# Approximate values from a learned model for materials that may not exist

With ML-r²SCAN, we obtain for a-Co0.63W0.15B0.22 (remark: a learned potential made the glass; the modulus is about 15% above a fully relaxed glass's) an elastic modulus of 206 GPa.
With ML-r2SCAN+rVV10, we obtain for non-crystalline Bi0.59Ta0.41O1.91 (remark: a learned potential made the glass) an elastic modulus of 62 GPa.
Calculations on non-crystalline As0.17Sb0.4Se0.43 with ML-r2SCAN+rVV10 (remark: a learned potential made the glass) yield an elastic modulus of 22 GPa.
With ML-r2SCAN+rVV10, we obtain for non-crystalline Ge–Si–N–H (37 at.% Ge, 30 at.% Si, 21 at.% N and 12 at.% H, 2.848 g/cc) (remark: a learned potential made the glass) an elastic modulus of 154 GPa.
With ML-r2SCAN+rVV10, we obtain for non-crystalline Nb0.39H0.61 (2.310 g/cc) (remark: a learned potential made the glass) an elastic modulus of 191 GPa.
Calculations on a-Ca0.63Ti0.37 with ML-r²SCAN (remark: a learned potential made the glass; the modulus is about 15% above a fully relaxed glass's) yield an elastic modulus of 23 GPa.
With ML-r2SCAN+rVV10, we obtain for non-crystalline Ge0.09Sb0.67Se0.24 (remark: a learned potential made the glass) an elastic modulus of 30 GPa.
With ML-r2SCAN+rVV10, we obtain for non-crystalline Si0.39Te0.25Se0.36 (remark: a learned potential made the glass) an elastic modulus of 18 GPa.